Estimates from a network trained on simulations for known or invented materials (not calculations)

ML-r2SCAN with HSE06 band edges run on Sn4As3 in contact with 4H-SiC(000-1) (remark: this method failed a lab check) finished: electron barrier = 2.08 eV
an ML model of a dielectric-dependent hybrid + spin-orbit coupling run on SrHf0.25Sn0.75O3/KTaO3 grown on KTaO3(001) (remark: this method failed a lab check) finished: hole barrier from the first layer into the second = -0.41 eV
ML-r²SCAN run on Li2Sn2Se3 (space group No. 14) finished: electronic permittivity by r2SCAN = 9.1
ML-r²SCAN run on Na13LiV2CrW2 (space group No. 216) finished: plasma frequency = 2.28 eV
ML-HSE run on SrFeO2Cl (space group C2/m) finished: predicted band gap = 3.81 eV
ML-r2SCAN+rVV10 run on ScMoCo2SiAs (space group Pmn21) finished: plasma frequency = 1.33 eV
ML-r2SCAN with HSE06's shift run on non-crystalline Al0.46Hf0.46Ti0.08O1.77 (remark: a learned potential made the glass; this method failed a lab check) finished: predicted Tauc gap = 4.35 eV
ML-r2SCAN+U and HSE06 run on CdNiSi2O6 (space group C2/c) finished: electronic permittivity = 3.18